Machine-learning estimates, not calculations

compound, functional, remark, work of separation [J/m²]
Fm-3m DyH2(111) on Pm-3m TbHg(111), ML-r2SCAN+rVV10, -, 1.63
film of cubic LaRu2(111) on tetragonal MoO2(101), ML-r2SCAN+rVV10, -, 2.75
Fd-3m PrPt2(111) on Pmmn RuB2(001), ML-r2SCAN+rVV10, -, 4.01
Pb(111) in contact with Sn-terminated CaSnO3(010), ML-r2SCAN+rVV10, this method failed a lab check: a work of adhesion's change between two substrates, 0.83
film of tetragonal Zr5Te4(110) on L21 Co2MnAl(100), ML-r2SCAN+rVV10, -, 1.97
film of tetragonal BaSe3(001) on tetragonal HfO2(001), ML-r2SCAN+rVV10, -, 0.61
film of hexagonal Ta2GaC(0001) on tetragonal TlInTe2(110), ML-r2SCAN+rVV10, this method failed a lab check: work of separation, 2.49
film of rhombohedral Ni3Se2(10-11) on α-V3S(110), ML-r2SCAN+rVV10, -, 2.13